Q: What does ML-r²SCAN give for La₄Y₄Si₅S₃O₁₉ (#2)?
A: The predicted VBM–CBM gap is 3.31 eV.